Q: What does ML-r2SCAN+rVV10 give for the interface between Rh(001) and TaN(001) (rock salt structure) (remark: this method failed a lab check)?
A: The interface separation energy is 4.4 J/m^2.

Task: estimate the ML-r²SCAN result for the (010) surface of CdTeO4 (P2/c) (from the bulk band edges).
Answer: valence band maximum below the vacuum level 7.5 eV

Q: What does ML-r2SCAN+U give for Na3Fe(BO3)2 (P21/c)?
A: The G-modulus is 34 GPa.

Q: What does ML-r²SCAN give for cobalt tellurite (CoTeO3) (No. 162)?
A: The valence-band hole effective mass is 4 m₀.

Q: What does ML-r2SCAN with HSE06 band edges give for a vacant nitrogen site (VN) in tin nitride (Sn3N4) (No. 135) (remark: further charges may be stable)?
A: The (+/0) defect level above the top of the valence band is 1.5 eV.

Task: estimate the ML-r2SCAN+U result for Cs4RuO5 (C2).
Answer: estimated E_gap 1.2 eV

Task: estimate the ML-r²SCAN result for the crystalline Ti3RuC4/a-Al2O3 interface, interfacial oxygen 4.5 nm⁻² (remark: a learned potential made the glass).
Answer: work per unit area to separate the interface without relaxation 2.6 J/m^2

Task: estimate the ML-r2SCAN and r2SCAN+rVV10 result for magnesium iodide (MgI2) (No. 186).
Answer: static k value 7

Task: estimate the ML-r2SCAN+U+rVV10 result for Ni2Cu2S5O8 (No. 33).
Answer: formation energy -1.0 eV/atom

Q: What does ML-r²SCAN give for CoCs6S4 (10-10) (No. 186)?
A: The valence band maximum below the vacuum level is 1.7 eV.

Q: What does ML-r2SCAN+U give for Cu6Ge12O25 (C2)?
A: The G-modulus is 41 GPa.

Task: estimate the ML model of a dielectric-dependent hybrid with spin–orbit coupling result for the interface of β-Ga1.25Al0.75O3 with β-AlGa0.5In0.5O3 on β-Al1.5In0.25Ga0.25O3(001) (remark: this method failed a lab check).
Answer: conduction band lineup (β-AlIn0.5Ga0.5O3 measured from β-Al0.75Ga1.25O3) -0.6 eV

Task: estimate the ML-RPBE result for FeTh (010) (No. 63).
Answer: ΔE_H (RPBE) -0.5 eV

Task: estimate the ML-r2SCAN+rVV10 result for ScAs2 (Pnma).
Answer: G-modulus 55 GPa

Q: What does ML-r2SCAN+rVV10 give for Ra(SCN)Br·H2O (No. 62)?
A: The estimated E_gap is 4.7 eV.

Q: What does ML-r²SCAN give for C9H3BrOS2 (01-1) (No. 2) (from the bulk band edges)?
A: The valence band maximum below the vacuum level is 5.3 eV.